Formula & Theory & Specific interfacial energy [J/m²] \\
\hline
Ge(001) with a Pt₃Sn overlayer & ML-DFT-r2SCAN & -0.21 \\
Sc on GaAs(110) & ML-DFT-r2SCAN & -3.14 \\
N-terminated diamond(111) with a VIr overlayer & ML-DFT-r2SCAN & 4.64 \\
Si(110) with a TiSb₂ overlayer, with interfacial Sr & ML-DFT-r2SCAN & 0.70 \\
Si(110) with a Ca₅Ag₃ overlayer & ML-DFT-r2SCAN & 0.11 \\
Ca2In on ZnSe(001) & ML-DFT-r2SCAN & -2.28 \\
SiGe(110) with a TaAl₃ overlayer & ML-DFT-r2SCAN & 1.25 \\
NiB on AlP(110) & ML-DFT-r2SCAN & 0.99 \\
Si(001) with a NbNi₃ overlayer & ML-DFT-r2SCAN & 0.06 \\
AlAs(001) with a Ta₅B₆ overlayer & ML-DFT-r2SCAN & 1.93 \\
Ge(001) with an ErAs overlayer & ML-DFT-r2SCAN & 0.88 \\
Si(111) with a Nb₃Ir overlayer & ML-DFT-r2SCAN & 0.20 \\